Machine-learning estimates, not calculations

{"formula": "m-HfO2", "case": "K_i defect paired with substitutional W on the Hf site at nearest-neighbour distance", "xc": "ML-estimated HSE06", "remark": "shallow levels aren't counted", "position of the -2/-3 level above the VBM [eV]": 5.56}
{"formula": "wurtzite AlN", "sg": "P63mc", "case": "interstitial Li atom immediately neighbouring C at a site normally held by N", "xc": "surrogate HSE06", "remark": "shallow levels aren't counted", "transition level above valence band (+4/+2) [eV]": 0.04}
{"formula": "α-Al2O3", "case": "vacancy left by a missing Al atom next to Fe occupying one Al site", "xc": "surrogate HSE06", "remark": "shallow levels aren't counted", "E(+2/+1) − E_VBM [eV]": 0.61}
{"formula": "rutile TiO2", "sg": "P42/mnm", "case": "nearest-neighbor pair of zirconium at a titanium site and aluminum on the titanium site", "xc": "estimated HSE06", "remark": "shallow levels aren't counted", "ε(0/-1) − E_V [eV]": 0.37}
{"formula": "wurtzite GaN", "sg": "P63mc", "case": "Mo_Ga-V_N complex", "xc": "ML-predicted HSE06", "remark": "shallow levels aren't counted", "transition level above valence band (+1/0) [eV]": 2.21}
{"formula": "B4 ZnO", "case": "vacant Zn site and the Se-on-O substitution on neighbouring sites", "xc": "estimated HSE06", "remark": "shallow levels aren't counted", "location of ε(+2/0) above the valence band edge [eV]": 1.02}
{"formula": "tungstenite (WS2)", "sg": "P63/mmc", "case": "In_W-Re_W complex", "xc": "ML-HSE06", "remark": "shallow levels aren't counted", "transition level above valence band (0/-1) [eV]": 0.05}
{"formula": "ceria (CeO2)", "sg": "Fm-3m", "case": "substitutional Na on the Ce site next to the Re-on-Ce substitution", "xc": "ML-HSE06", "remark": "shallow levels aren't counted", "transition level above valence band (-2/-3) [eV]": 3.42}
{"formula": "rock-salt MgO", "case": "vacant Mg site next to an extra, interstitial Cu atom", "xc": "surrogate HSE06", "remark": "shallow levels aren't counted", "thermodynamic +2/+1 level above the valence band [eV]": 0.08}
{"formula": "monoclinic ZrO2", "case": "Ti on the Zr sublattice and Ti occupying one Zr site on neighbouring sites", "xc": "ML-estimated HSE06", "remark": "shallow levels aren't counted", "0/-1 level relative to the VBM [eV]": 3.68}
{"formula": "cubic BN", "case": "complex of Al substituting for B and interstitial F", "xc": "surrogate HSE06", "remark": "shallow levels aren't counted", "energy of the +1/0 transition above the valence band top [eV]": 1.12}
{"formula": "diamond (C)", "case": "Cl at an interstitial site in the first coordination shell of substitutional Sc on the C site", "xc": "ML-predicted HSE06", "remark": "shallow levels aren't counted", "+1/0 level relative to the VBM [eV]": 1.27}
{"formula": "α-quartz SiO2", "case": "Ga replacing a Si atom next to a Na atom occupying a Si site", "xc": "ML-HSE06", "remark": "shallow levels aren't counted", "ε(0/-1) − E_V [eV]": 2.21}
{"formula": "4H-SiC", "case": "nearest-neighbor pair of a Pt atom occupying a C site and B at a Si site", "xc": "ML-estimated HSE06", "remark": "shallow levels aren't counted", "transition level for +1/0 relative to the VBM [eV]": 1.41}
{"formula": "Hf0.5Zr0.5O2 in hafnia's polar orthorhombic form, with Hf and Zr in alternate (001) planes", "case": "W in place of one Hf atom beside a Ta atom occupying a Zr site", "xc": "estimated HSE06", "remark": "shallow levels aren't counted", "ε(-3/-4) − E_V [eV]": 5.39}
{"formula": "β-Si3N4", "case": "substitutional sulfur on the nitrogen sublattice paired with an oxygen interstitial", "xc": "ML-estimated HSE06", "remark": "shallow levels aren't counted", "-1/-3 charge-state transition energy above the VBM [eV]": 5.61}
{"formula": "c-In2O3", "case": "Be on In's site next to Ca on In's site", "xc": "ML-predicted HSE06", "remark": "shallow levels aren't counted", "-1/-2 ionization level above the VBM [eV]": 1.78}
{"formula": "hexagonal La2O3", "case": "Zn on La's site next to a vacancy of La", "xc": "ML-estimated HSE06", "remark": "shallow levels aren't counted", "E(-4/-6) − E_VBM [eV]": 5.2}
{"formula": "C-type Y2O3", "case": "Sr_Y substitutional defect and a single Sc atom replacing Y side by side", "xc": "estimated HSE06", "remark": "shallow levels aren't counted", "0/-1 ionization level above the VBM [eV]": 0.84}
{"formula": "zinc-blende ZnS", "sg": "F-43m", "case": "nearest-neighbour configuration of Fe at an interstitial site and the Na-on-Zn substitution", "xc": "surrogate HSE06", "remark": "shallow levels aren't counted", "ε(0/-1) − E_V [eV]": 2.67}
{"formula": "β-Ga2O3", "sg": "C2/m", "case": "Mg_Ga-C_i pair", "xc": "ML-HSE06", "remark": "shallow levels aren't counted", "transition level above valence band (0/-1) [eV]": 3.75}
{"formula": "zinc-blende SiGe", "sg": "F-43m", "case": "V_Ge vacancy next to a Co interstitial, an ordered alloy", "xc": "ML-HSE06", "remark": "shallow levels aren't counted", "-1/-2 charge-state transition energy above the VBM [eV]": 0.85}
{"formula": "tetragonal GeO2", "case": "complex of substitutional Cu on the Ge sublattice and a Mn_i interstitial", "xc": "ML-estimated HSE06", "remark": "shallow levels aren't counted", "ε(0/-1) referenced to the valence band edge [eV]": 2.17}
{"formula": "CaF2", "sg": "Fm-3m", "case": "Mo at a site normally held by Ca immediately neighbouring interstitial Mn", "xc": "ML-HSE06", "remark": "shallow levels aren't counted", "thermodynamic +3/+2 level above the valence band [eV]": 3.77}
{"formula": "rhombohedral LaAlO3", "case": "nearest-neighbor pair of Sb at a La site and an As_Al substitution", "xc": "ML-predicted HSE06", "remark": "shallow levels aren't counted", "transition level above valence band (+2/0) [eV]": 3.34}
{"formula": "GaSb-I", "case": "Hf occupying one Ga site in the first coordination shell of interstitial H", "xc": "ML-estimated HSE06", "remark": "shallow levels aren't counted", "ε(+2/0) above the valence band maximum [eV]": 0.09}
{"formula": "zinc-blende GaAs", "sg": "F-43m", "case": "complex of Ca on the Ga site and Zn substituting for Ga", "xc": "ML-estimated HSE06", "remark": "shallow levels aren't counted", "location of ε(-1/-2) above the valence band edge [eV]": 0.29}
{"formula": "silicon", "case": "Si vacancy paired with interstitial Na", "xc": "ML-HSE06", "remark": "shallow levels aren't counted", "(+1/0) level measured from the valence band maximum [eV]": 0.23}